# Predictions of a model fitted to DFT

C20H28N2O4 (P-1) by ML-r2SCAN -> static dielectric constant κ 3.89
ZnNa8Ba3N (P-3) by ML-r2SCAN -> estimated energy gap 0.00 eV
amorphous Si55As12Sb10Te23 by ML-r²SCAN+rVV10 (remark: a learned potential made the glass) -> gravimetric density 4.05 g/cm3
amorphous Ga52Si29Te14Se5 by ML-r²SCAN+rVV10 (remark: a learned potential made the glass) -> gravimetric density 4.79 g/cm3
As24H16NiF6O4 (P-1) by ML-r²SCAN+rVV10 -> hole effective mass 3.9 m₀
Be2CaF6 (Pbcn) by ML-r2SCAN -> estimated energy gap 7.71 eV
Pa-3 CuS2(110) on Pnma GeS(100) by ML-r²SCAN+rVV10 with HSE06 band edges (remark: this method failed a lab check) -> Schottky barrier to the conduction band 1.38 eV
BeZnSn2Te4 (I-42m), Be vacancy, in the growth that favours it most by ML-r²SCAN with HSE06 band edges (remark: further charges may be stable) -> defect formation energy E^f for a mid-gap Fermi level -0.20 eV
Mg4ZnTe4S (C2/c) by ML-r²SCAN+rVV10 (remark: without LO-TO splitting) -> maximum zone-center phonon frequency (no LO-TO splitting) 342 1/cm
Sc2Ta6Ti6Pd6Ru3 (C2/m), (001) surface by ML-r2SCAN -> workfunction 3.60 eV
Si3Ni2Ru4Pt (Immm) by ML-PBEsol -> electron-phonon resistivity at 300 K 36.3 μΩ cm
RuPSe (P21/c), substitutional Ge on the Se site (GeSe) by ML-r²SCAN with HSE06 band edges (remark: further charges may be stable) -> (1−/0) level relative to the valence band maximum 0.29 eV
MgPd/a-ZrO2 interface, interfacial oxygen 2 nm⁻² by ML-r2SCAN (remark: a learned potential made the glass; this method failed a lab check) -> effective metal work function 3.99 eV
AlNbPt2 (Fm-3m) by ML-r2SCAN -> r2SCAN plasma frequency 5.19 eV
junction between In0.375Ga0.625As0.875Sb0.125 and In0.25Al0.375Ga0.375As, strained to In0.375Ga0.625As (001) by ML-HSE06 with spin–orbit coupling (remark: this method failed a lab check) -> VBM of the first layer relative to the second layer 0.37 eV
arsenopyrite (iron arsenic sulfide), substitutional Se on the S site (SeS), at the chemical potential limit most favorable to the defect by ML-r²SCAN with HSE06 band edges (remark: further charges may be stable) -> defect formation energy E^f for a mid-gap Fermi level 0.29 eV
Zr3B4(0 1 1) surface (Immm) by ML-r2SCAN -> specific surface energy 2.92 J/m2
amorphous Ge82As18 oxide by ML-r²SCAN+rVV10 (remark: a learned potential made the glass) -> gravimetric density 3.69 g/cm3
amorphous Fe46B18Zr36 by ML-r2SCAN (remark: a learned potential made the glass) -> formation energy per atom -0.07 eV per atom
Al3Ni13 (Amm2) by ML-r²SCAN, quasi-harmonic to first order -> r2SCAN-calculated average linear thermal expansivity at T = 300 K 11.0 10⁻⁶/K
Na2Li5GaF10 (P4332), at 300 K by ML-r2SCAN -> lattice thermal conductivity κl in the absence of isotopic disorder 1.75 W m-1 K-1
crystalline WZr/a-HfO2 interface, interfacial oxygen 4.5 nm⁻² by ML-r2SCAN (remark: a learned potential made the glass) -> ideal work of separation with unrelaxed surfaces 3.54 J/m2
NbNi3 deposited on InGaAs2 (001) by ML-r²SCAN with HSE06 band edges (remark: this method failed a lab check) -> Schottky barrier to the conduction band -0.01 eV
monolayer SnS/Cr (110) by ML-r²SCAN+rVV10 with HSE06 band edges (remark: this method failed a lab check) -> Schottky barrier to the conduction band 0.96 eV
amorphous Cu83W8Ni6Si3 by ML-r2SCAN (remark: a learned potential made the glass; the modulus is about 15% above a fully relaxed glass's) -> Young's modulus 99 GPa
Au2Pd9Ti4Zr3 (P-3m1) by ML-PBEsol -> bulk modulus 175 GPa
P63/mmc InSe (0001)/Pnnm RuSb2 (010) by ML-r²SCAN+rVV10 with HSE06 band edges -> VBM of the film relative to the substrate -0.34 eV
Sc5ZrNa2N12 (I4) by ML-r2SCAN -> electron-phonon resistivity at 300 K 70 μΩ cm
InGe3RuO10 (Cmmm) by ML-HSE06 -> clamped-ion dielectric permittivity ε(∞) 5.19
Y(CH2)F (Pna21) by ML-r2SCAN (remark: without LO-TO splitting) -> maximum zone-center phonon frequency (no LO-TO splitting) 3124 1/cm
InLa2Na3N4 (Fm-3m), at T = 300 K by ML-r2SCAN -> lattice thermal conductivity κl in the absence of isotopic disorder 3.5 W m-1 K-1
junction between AlxGa1−xAs (x = 0.25) and Al0.375Ga0.625As0.3125P0.6875, strained to AlAs (001) by ML-HSE06 with spin–orbit coupling (remark: this method failed a lab check) -> CBM of the second layer relative to the first layer -0.09 eV